Estimated by a model fitted to DFT

Calculations on P-6m2 LiPd(10-11) on P63/mmc Ti2AlN(0001) with ML-estimated r²SCAN+rVV10 yield a work of separation W_sep of 3.55 J/m2.
With ML-estimated r²SCAN+rVV10, we obtain for cubic Ca(111) on a cubic NiAl(110) substrate a work of separation W_sep of 1.96 J/m2.
Calculations on tetragonal ZrSiSe(001) on a monoclinic Al₂O₃(100) substrate with ML-estimated r²SCAN+rVV10 (remark: this method failed a lab check: work of separation) yield a work of separation W_sep of 0.3 J/m2.
With ML-estimated r²SCAN+rVV10, we obtain for W(111) (Im3̄m) on a rhombohedral CrI₃(0001) substrate (remark: this method failed a lab check: work of separation) a work of separation W_sep of 1.44 J/m2.
Calculations on R-3 CaSnF6(01-12) on Pbam Bi2Al4O9(010) with ML-estimated r²SCAN+rVV10 yield a work of separation W_sep of 0.22 J/m2.
Calculations on hexagonal YCu₅(112̄1) on a hexagonal Dy(101̄1) substrate with ML-estimated r²SCAN+rVV10 yield a work of separation W_sep of 2.74 J/m2.
With ML-estimated r²SCAN+rVV10, we obtain for P63/mmc Ti2AlN(0001) on P4/mbm Ta3B2(110) a work of separation W_sep of 5.41 J/m2.
Calculations on Fddd TiSi2(111) on Pbca ZnAs(010) with ML-estimated r²SCAN+rVV10 (remark: this method failed a lab check: work of separation) yield a work of separation W_sep of 1.34 J/m2.
With ML-estimated r²SCAN+rVV10, we obtain for cubic LaCd(100) on a trigonal Rb₂PtC₂(101̄0) substrate (remark: this method failed a lab check: work of separation) a work of separation W_sep of 0.31 J/m2.
With ML-estimated r²SCAN+rVV10, we obtain for tetragonal TiAl₃(001) on a cubic HfB₁₂(111) substrate a work of separation W_sep of 5.56 J/m2.
Calculations on hexagonal Co(0001) on a cubic KBr(100) substrate with ML-estimated r²SCAN+rVV10 (remark: this method failed a lab check: work of separation) yield a work of separation W_sep of 0.4 J/m2.
With ML-estimated r²SCAN+rVV10, we obtain for hexagonal TaSi₂(101̄1) on a rhombohedral NaInSe₂(101̄1) substrate (remark: this method failed a lab check: work of separation) a work of separation W_sep of 0.99 J/m2.